Machine-learning estimates, not calculations

ML-r2SCAN+rVV10 predicts that α-Pt2Si(101) deposited on orthorhombic BeSiN2(010) (remark: this method failed a lab check: work of separation) has a work of separation of 1.77 J/m^2.
ML-r2SCAN+rVV10 predicts that monoclinic TaS3(10-1) deposited on hexagonal ZrB2(10-11) has a work of separation of 1.15 J/m^2.
ML-r2SCAN+rVV10 gives tetragonal Nb3Si2(100) deposited on trigonal Ti6O(10-10) a work of separation of 4.31 J/m^2.
ML-r2SCAN+rVV10 gives fcc Pd(100) deposited on tetragonal V3B2(201) a work of separation of 4.79 J/m^2.
ML-r2SCAN+rVV10 predicts that fcc Cu(111) deposited on rhombohedral BaSnF6(01-12) (remark: this method failed a lab check: work of separation) has a work of separation of 0.44 J/m^2.
ML-r2SCAN+rVV10 gives cubic ErAuSn(110) deposited on tetragonal ZnSnAs2(110) a work of separation of 1.65 J/m^2.
ML-r2SCAN+rVV10 gives Pm-3m TbMg(100) on P-31c Ti6O(0001) a work of separation of 2.97 J/m^2.
ML-r2SCAN+rVV10 gives CsCl-type TbZn(100) deposited on orthorhombic MgTi2O5(110) (remark: this method failed a lab check: work of separation) a work of separation of 2.58 J/m^2.
ML-r2SCAN+rVV10 gives cubic TiC(100) deposited on orthorhombic CaH2(100) (remark: this method failed a lab check: work of separation) a work of separation of 1.63 J/m^2.
ML-r2SCAN+rVV10 gives hexagonal Hf(0001) deposited on AuCu3-type TmIn3(111) a work of separation of 2.96 J/m^2.
ML-r2SCAN+rVV10 predicts that hexagonal Zn(0001) deposited on tetragonal SrMoO4(101) (remark: this method failed a lab check: work of separation) has a work of separation of 0.55 J/m^2.
ML-r2SCAN+rVV10 predicts that Pm-3m LaB6(111) on P63mc InN(0001)B (remark: this method failed a lab check: work of separation) has a work of separation of 2.39 J/m^2.
ML-r2SCAN+rVV10 predicts that cubic Yb(110) deposited on fluorite CaF2(110) (remark: this method failed a lab check: work of separation) has a work of separation of 1.23 J/m^2.
ML-r2SCAN+rVV10 gives tetragonal Sn(110) deposited on cubic Ba2MgWO6(100) (remark: this method failed a lab check: work of separation) a work of separation of 0.77 J/m^2.
ML-r2SCAN+rVV10 gives orthorhombic Al4CO4(010) deposited on anti-Ruddlesden-Popper Ca4P2O(001) a work of separation of 0.69 J/m^2.
ML-r2SCAN+rVV10 gives tetragonal MoSi2(001) deposited on hexagonal TiSe(10-10) a work of separation of 1.41 J/m^2.
ML-r2SCAN+rVV10 gives cubic NbO(110) deposited on rock-salt NiO(100) (remark: this method failed a lab check: work of separation) a work of separation of 1.33 J/m^2.
ML-r2SCAN+rVV10 gives rhombohedral MoS2(0001) deposited on tetragonal Ba4As2O(001) a work of separation of 0.54 J/m^2.
ML-r2SCAN+rVV10 gives hexagonal Mg(10-11) deposited on rock-salt PaN(111) a work of separation of 2.14 J/m^2.
ML-r2SCAN+rVV10 gives fcc Al(100) deposited on hexagonal Tm(0001) a work of separation of 2.76 J/m^2.
ML-r2SCAN+rVV10 gives orthorhombic YSi(111) deposited on tetragonal Rb2CaH4(001) (remark: this method failed a lab check: work of separation) a work of separation of 0.49 J/m^2.
ML-r2SCAN+rVV10 predicts that Fm-3m Pd(110) on Pnnm Pd2B(101) has a work of separation of 3.98 J/m^2.
ML-r2SCAN+rVV10 predicts that Fm-3m Ir2P(110) on Pm-3n Mo3Ga(110) has a work of separation of 5.17 J/m^2.
ML-r2SCAN+rVV10 gives the Al(111)/PdSi(011) interface (remark: this method has passed no lab check, and failed one on pairs that react) a work of separation of 2.12 J/m^2.